{"formula": "Ti3FeCoNi", "sg": "P4/mmm", "xc": "ML-r2SCAN meta-GGA", "plasma energy ħω_p [eV]": 4.34}